{"formula": "TaNi2(112) deposited on CsPbCl3(110)", "xc": "ML-r2SCAN+rVV10", "remark": "this method failed a lab check", "ideal work of separation [J/m^2]": 1.35}
{"formula": "Mg2V6IrO21", "sg": "#1", "xc": "ML-PBEsol+U", "static relative permittivity": 13.6}
{"formula": "Au2InAlSe4", "sg": "#82", "xc": "ML-HSE06", "estimated Eg [eV]": 0.34}
{"formula": "Ho2CrO5", "sg": "#62", "xc": "ML-r2SCAN+U", "shear modulus G [GPa]": 74}
{"formula": "MgF2(100) deposited on Ca2Si(100), lattice match 2", "xc": "ML-r2SCAN+rVV10", "remark": "this method failed a lab check", "ideal work of separation [J/m^2]": 0.60}
{"formula": "Fm-3m CeO2(110) on R-3c CaCO3(21-34)", "xc": "ML-r2SCAN+rVV10 with HSE06 band edges", "valence-band edge of CeO2 above that of CaCO3 [eV]": 0.11}
{"formula": "RbNaHfO3", "sg": "#62", "xc": "ML-r2SCANh", "remark": "without LO-TO splitting", "highest Γ-point phonon frequency [1/cm]": 762}
{"formula": "crystalline Ir3Cu on top of a-ZrO2", "xc": "ML-r2SCAN", "remark": "a learned potential made the glass; this method failed a lab check", "effective work function [eV]": 4.87}
{"formula": "ZnTeO3·6H2O", "sg": "R3", "xc": "ML-HSE06", "estimated Eg [eV]": 5.77}
{"formula": "RuAl(110) on a ThO2(110) substrate", "xc": "ML-r2SCAN+rVV10 with HSE06 band edges", "n-type barrier height [eV]": 2.94}
{"formula": "bismuth in rhodium at 400 K", "xc": "ML-r2SCAN", "free energy change per solute atom on segregation from the bulk to grain boundaries [eV]": -0.97}
{"formula": "ZnPd2SnO4", "sg": "#15", "xc": "ML-HSE06", "estimated Eg [eV]": 0.21}
{"formula": "NTi", "sg": "P6/mmm", "xc": "ML-r2SCAN", "compression modulus [GPa]": 284}
{"formula": "amorphous Co53B17Fe17Si13", "xc": "ML-r2SCAN", "remark": "a learned potential made the glass", "mass density [g/cc]": 7.59}
{"formula": "CaNiTi2O6", "sg": "#166", "xc": "ML-r2SCAN+U and HSE06", "high-frequency relative permittivity": 4.49}
{"formula": "magnesium zirconate", "sg": "#14", "xc": "ML-PBE0", "high-frequency relative permittivity": 3.78}
{"formula": "CaSrNbP3", "sg": "#15", "xc": "ML-r2SCAN", "formation energy from the elements [eV atom⁻¹]": -1.04}
{"formula": "a-La0.55Si0.45O1.502N0.149", "xc": "ML-HSE06", "remark": "a learned potential made the glass", "estimated electronic gap counting tail states [eV]": 4.87}
{"formula": "amorphous La55Ta45 oxide", "xc": "ML-r2SCAN", "remark": "a learned potential made the glass", "zero-frequency dielectric constant": 21.5}
{"formula": "Rb2Ce2MgSe6", "sg": "C2/m", "case": "(010) surface, from the bulk band edges", "xc": "ML-HSE06", "E_vac − E_VBM [eV]": 5.39}
{"formula": "niobium", "sg": "#223", "case": "dilute limit of In doping", "xc": "ML-r2SCAN", "solution energy referenced to the solute's elemental chemical potential [eV]": -0.51}
{"formula": "Zr2TiMgN", "sg": "#123", "xc": "ML-r2SCAN", "shear modulus G [GPa]": 79}
{"formula": "Mg5Te4S", "sg": "#82", "xc": "ML-r2SCAN", "high-frequency relative permittivity": 4.79}
{"formula": "Pnma PdSi(111) on Fd-3m C(110)", "xc": "ML-r2SCAN+rVV10 with HSE06 band edges", "remark": "this method failed a lab check", "n-type barrier height [eV]": 4.27}
{"formula": "MoGe4P4", "sg": "#2", "xc": "ML-r2SCAN+rVV10", "formation energy from the elements [eV atom⁻¹]": -0.13}
{"formula": "Sc4Ge3O12", "sg": "R-3", "case": "(0001) surface", "xc": "ML-r2SCAN", "energy of fluorine adsorption with the regularized-restored SCAN (r²SCAN) functional [eV]": 1.36}
{"formula": "Sr2Ge2Se5", "sg": "#14", "case": "Sb atom occupying a Se lattice site, in the growth regime where the defect forms most readily", "xc": "ML-r2SCAN+rVV10 with HSE06 band edges", "remark": "further charges may be stable", "E_form (EF at midgap) [eV]": 1.31}
{"formula": "Hg2P3Cl(22-1) slab", "sg": "#15", "xc": "ML-r2SCAN", "E_vac − E_VBM [eV]": 5.71}
{"formula": "Na7ZrTlSe2S5", "sg": "#15", "case": "In atom occupying a Na lattice site", "xc": "ML-DD-RSH-CAM", "remark": "further charges may be stable", "(+/0) thermodynamic transition level above the valence band edge [eV]": 2.25}
{"formula": "a-Sc0.48Si0.32La0.2O1.087N0.382", "xc": "ML-r2SCAN", "remark": "a learned potential made the glass", "estimated electronic gap counting tail states [eV]": 3.14}
{"formula": "magnesium in copper at 600 K", "xc": "ML-r2SCAN", "free energy change per solute atom on segregation from the bulk to grain boundaries [eV]": -0.46}
{"formula": "CuInVO5", "sg": "#14", "case": "neutral vacancy on the Cu sublattice, copper chemical potential at its upper limit", "xc": "ML-r2SCAN", "ΔEf [eV]": 3.41}